Machine-learning estimates, not calculations

crystal, symmetry, case, method, remark, result
ferroelectric orthorhombic HfO2, -, Li–La defect pair (Li_i–La_Hf), estimated HSE06, shallow levels aren't counted, (0/2-) charge transition level above the VBM 5.52 eV
cubic diamond (C), -, F–Mg defect pair (F_i–Mg_C), surrogate HSE06, shallow levels aren't counted, (0/-) charge transition level above the VBM 1.85 eV
InP, -, H–Li defect pair (H_i–Li_In), surrogate HSE06, shallow levels aren't counted, (0/-) charge transition level above the VBM 0.09 eV
bixbyite In2O3, Ia-3, Zr–In defect pair (Zr_In–In_O), ML-predicted HSE06, shallow levels aren't counted, (6+/4+) charge transition level above the VBM 0.98 eV